Q: What does ML-r2SCAN+rVV10 give for the (001) surface of Li$_2$Pt$_3$Se$_4$ in Fmmm (from the bulk band edges)?
A: The ionisation energy is 4.8 eV.

Q: What does ML-r2SCAN meta-GGA give for Cs$_2$Ac$_2$Ti$_3$O$_{10}$ in I4/mmm?
A: The mean linear CTE at room temperature is 13 ppm/°C.

Task: estimate the ML-r2SCAN meta-GGA result for the (Sr_Gd + Gd_Sr) defect complex in SrGd$_4$O$_7$ in P$\bar{1}$ (charge: 0).
Answer: swap energy ΔE$_{swap}$ for two nearby atoms 0.5 eV

Task: estimate the ML-HSE06 + spin-orbit coupling result for a ZnTe$_{0.375}$S$_{0.625}$/Al$_{0.75}$Ga$_{0.25}$As$_{0.875}$P$_{0.125}$ heterostructure, strained to InAs (001) (remark: this method failed a lab check).
Answer: valence band step from Al$_{0.75}$Ga$_{0.25}$As$_{0.875}$P$_{0.125}$ to ZnS$_{0.625}$Te$_{0.375}$ -0.2 eV

Q: What does ML-r2SCAN meta-GGA give for RaMgTi$_2$N$_4$ in P2$_1$3?
A: The estimated band gap is 2.5 eV.

Task: estimate the ML-DFT (PBEsol) result for GaMo3N5 in R-3m.
Answer: bulk modulus B 255 GPa

Q: What does ML-r2SCAN meta-GGA give for neutral V$_{\mathrm{S}}$ in Zn$_3$Sn$_2$S$_2$ in R$\bar{3}$m (S-rich)?
A: The formation energy E$_f$ is 2.7 eV.

Q: What does ML-r2SCAN+rVV10 give for the (102) surface of AgGaSi2As4 in I-42m?
A: The ionisation energy is 5.1 eV.

Task: estimate the ML-r2SCAN meta-GGA result for amorphous Al90Ni6P4 (remark: a learned potential made the glass).
Answer: formation energy relative to the pure elements -0.1 eV atom⁻¹

Task: estimate the ML-HSE06 + spin-orbit coupling result for a Zn$_{0.8125}$Mg$_{0.1875}$S$_{0.1875}$Te$_{0.8125}$/In$_{0.5}$Al$_{0.4375}$Ga$_{0.0625}$As heterostructure, strained to In$_{0.5625}$Al$_{0.4375}$As (001) (remark: this method failed a lab check).
Answer: conduction band step from Zn$_{0.8125}$Mg$_{0.1875}$S$_{0.1875}$Te$_{0.8125}$ to In$_{0.5}$Al$_{0.4375}$Ga$_{0.0625}$As -0.7 eV

Task: estimate the ML-r2SCAN meta-GGA result for Ni2Th7N5 in Cmmm.
Answer: modulus of rigidity (G) 66 GPa

Q: What does ML-r2SCAN meta-GGA give for crystalline Al3Ti on amorphous HfO2 (remark: a learned potential made the glass; this method failed a lab check)?
A: The metal gate effective work function is 3.6 eV.

Task: estimate the ML-r2SCAN meta-GGA result for Nd3SmPa4O16 in P-4m2.
Answer: modulus of rigidity (G) 81 GPa

Q: What does ML-r2SCAN+rVV10 with HSE06 band edges give for Ba$_2$NF(0001) (R$\bar{3}$m)/AlInP$_2$(100) (P$\bar{4}$m2) [zincblende (110)], lattice match 3?
A: The valence band step from AlInP$_2$ to Ba$_2$NF is 0.7 eV.

Q: What does ML-r2SCAN0 give for Gd$_2$Mg$_2$O$_5$ in P2$_1$/m?
A: The estimated band gap is 6.4 eV.

Q: What does ML-r2SCAN+rVV10 give for amorphous 74ZrO$_2$-21HfO$_2$-5SiO$_2$ (mol%) (remark: a learned potential made the glass)?
A: The modulus of elasticity is 139 GPa.

Task: estimate the ML-HSE06 hybrid DFT result for amorphous Si63Ta37 oxide (remark: a learned potential made the glass).
Answer: estimated bandgap with tail states 5.2 eV

Task: estimate the ML-DD-RSH-CAM result for Sc$_{\mathrm{O}}$ in Sr$_2$YSbO$_6$ in P2$_1$/c (remark: further charges may be stable).
Answer: (+/0) thermodynamic transition level above the valence band edge 5.0 eV

Task: estimate the ML-r2SCAN+rVV10 with HSE06 band edges result for zirconium digermanide (010) (Cmcm) on copper tantalum selenide (110) (P$\bar{4}$3m), lattice match 2 (remark: this method failed a lab check).
Answer: Schottky barrier to the conduction band 0.9 eV

Task: estimate the ML-r2SCAN+rVV10 result for RbUTaS$_6$ in P312.
Answer: modulus of rigidity (G) 11 GPa

Task: estimate the ML-r2SCAN+rVV10 result for NaScPo$_2$ in R$\bar{3}$m.
Answer: hole eff. mass 0.4 m_e

Q: What does ML-r2SCAN meta-GGA give for BaCa$_3$O$_4$ in Pm$\bar{3}$m?
A: The enthalpy of formation is -2.9 eV atom⁻¹.

Task: estimate the ML-r2SCAN+rVV10 with HSE06 band edges result for niobium dioxide (100) (I4$_1$/a)/silicon carbide (110) (F$\bar{4}$3m).
Answer: valence band step from SiC to NbO$_2$ 0.6 eV

Q: What does ML-r2SCAN meta-GGA give for amorphous Ni36Y29Ca25Al10 (remark: a learned potential made the glass)?
A: The density ρ is 4.1 g/cm^3.

Task: estimate the ML-r2SCAN meta-GGA result for Cs$_3$Li$_2$GaMo$_4$O$_{16}$ in I$\bar{4}$2d.
Answer: hole eff. mass 27 m_e

Task: estimate the ML-r2SCAN+rVV10 result for the (213) surface of La$_4$Ni$_2$O in I4/mmm.
Answer: workfunction 2.6 eV

Q: What does ML-r2SCAN meta-GGA give for NbVB$_2$ in Imm2?
A: The estimated band gap is 0.0 eV.

Q: What does ML-r2SCAN meta-GGA give for MgNi$_3$Rh$_3$As$_4$ in P$\bar{6}$m2?
A: The modulus of rigidity (G) is 50 GPa.

Task: estimate the ML-r2SCAN+rVV10 with HSE06 band edges result for magnesium(10$\bar{1}$1) (P6$_3$/mmc) on tantalum pentoxide (100) (C2/c) (remark: this method failed a lab check).
Answer: Schottky barrier to the conduction band 0.2 eV

Task: estimate the ML-r2SCAN+rVV10 with HSE06 band edges result for tantalum nitride (11$\bar{2}$0) (P$\bar{6}$2m) on cesium lead bromide (010) (Pnma) (remark: this method failed a lab check).
Answer: Schottky barrier to the conduction band 1.5 eV

Q: What does ML-HSE06 hybrid DFT give for Nd$_{\mathrm{Mg}}$ in MgCd$_2$ZnTe$_4$ in I$\bar{4}$2m (remark: further charges may be stable; 4f levels left out)?
A: The (+/0) thermodynamic transition level above the valence band edge is 2.1 eV.

Q: What does ML-r2SCAN meta-GGA give for LaMnGa in P2$_1$/m?
A: The unscreened plasma frequency is 1.7 eV.